Estimates for ideal, clean interfaces

Calculations on P63/mmc Co(10-11) on I4/mmm Ba2ZrS4(001) with ML-predicted r2SCAN+rVV10 (remark: this method failed a lab check: work of separation) yield a work of separation of 1.35 J/m².